Formula & Functional & Valence offset (film less substrate) [eV] \\
\hline
R3m germanium telluride (11-20) deposited on Pm-3m Sr3BiN (110) & ML-r2SCAN+rVV10 with HSE06 band edges & -0.43 \\